ML estimates for real and hypothetical materials.

ML-DFT-r2SCAN run on Pd-Pt-Zn-In compound PdPtZnIn (space group Pmmm, #47) finished: unscreened Drude plasma frequency ħω_p = 7.17 eV
ML-DFT-r2SCAN run on Sr-Ga-Al-Sn compound Sr2Ga3Al4Sn (space group P-4m2, #115) finished: unscreened Drude plasma frequency ħω_p = 4.92 eV